intermetallic MnRh3 (110) surface in Pm-3m by ML-r2SCAN → work function Φ 4.5 eV